These calculated values have been blurred a little, so none is exact

At the approximate HSE06 level, In occupying one Si site with Te on the Si sublattice as its nearest neighbour in diamond cubic Si in Fd-3m shows a defect-pair binding energy for In_Si(-1) + Te_Si(+2) → In_Si–Te_Si(+1) of 1.59 eV.